# Surrogate-model predictions for real and hypothetical materials

Q: What does ML-r²SCAN give for BaAuSi3 in I4mm?
A: The elastic modulus c<sub>44</sub> is 62.8 GPa.

Task: estimate the ML-r2SCAN+U result for Ca<sub>2</sub>PdTiO<sub>6</sub> in R3.
Answer: elastic modulus c<sub>44</sub> 74.0 GPa

Task: estimate the ML-r²SCAN result for Y<sub>4</sub>PdRh<sub>3</sub>Se<sub>4</sub> in P4<sub>2</sub>/mmc.
Answer: elastic modulus c<sub>44</sub> 32.0 GPa

Task: estimate the ML-r²SCAN result for La<sub>4</sub>InSi in P-1.
Answer: elastic modulus c<sub>44</sub> 22.4 GPa

Task: estimate the ML-r²SCAN result for HfSnS in P4/nmm.
Answer: elastic modulus c<sub>44</sub> 41.2 GPa

Task: estimate the ML-r²SCAN result for Sc<sub>3</sub>Ni<sub>2</sub>Ge<sub>4</sub> in C2/m.
Answer: elastic modulus c<sub>44</sub> 61.4 GPa

Q: What does ML-r²SCAN give for PdZn in Cm?
A: The elastic modulus c<sub>44</sub> is 59.0 GPa.

Q: What does ML-r²SCAN give for Ca2SnO3 in P-3m1?
A: The elastic modulus c<sub>44</sub> is 50.1 GPa.

Task: estimate the ML-r²SCAN result for PdSi<sub>3</sub> in Cmc2<sub>1</sub>.
Answer: elastic modulus c<sub>44</sub> 51.0 GPa

Task: estimate the ML-r2SCAN+rVV10 result for CaY<sub>6</sub>Se<sub>8</sub> in Fm-3m.
Answer: elastic modulus c<sub>44</sub> 28.1 GPa

Task: estimate the ML-r²SCAN result for Sr<sub>7</sub>Y<sub>6</sub>SeCl<sub>30</sub> in R-3.
Answer: elastic modulus c<sub>44</sub> 13.7 GPa

Q: What does ML-r²SCAN give for Sr4Y3ScAg4S12 in P-1?
A: The elastic modulus c<sub>44</sub> is 29.3 GPa.

Q: What does ML-r²SCAN give for Lu<sub>8</sub>SiTeC<sub>4</sub> in I4mm?
A: The elastic modulus c<sub>44</sub> is 52.8 GPa.

Task: estimate the ML-r²SCAN result for SiScGe in P6<sub>3</sub>/mmc.
Answer: elastic modulus c<sub>44</sub> 48.3 GPa

Task: estimate the ML-r²SCAN result for SrCa<sub>2</sub>Ga<sub>2</sub>B<sub>2</sub> in Immm.
Answer: elastic modulus c<sub>44</sub> 25.3 GPa

Q: What does ML-r²SCAN give for IrRh<sub>6</sub>Ga<sub>5</sub> in P312?
A: The elastic modulus c<sub>44</sub> is 86.0 GPa.